Approximate values from a learned model (not simulated directly).

[ML-r2SCAN meta-GGA] RuMoN4 (space group Pnna), neutral V(N), N-rich chemical potentials: formation energy = 0.37 eV
[ML-r²SCAN with HSE06's shift] amorphous Te-Si (35 at.% Si, balance Te) (remark: a learned potential made the glass; this method failed a lab check): estimated Tauc gap = 1.21 eV
[ML-r2SCAN meta-GGA] CsBeAs (space group P4/nmm): electronic permittivity = 6.37
[ML-HSE06 + SOC] Ge/AlGaAs (Al content 93.75%) heterojunction grown on Si0.5Ge0.5(001) (remark: this method failed a lab check): electron barrier from the first layer into the second = -0.15 eV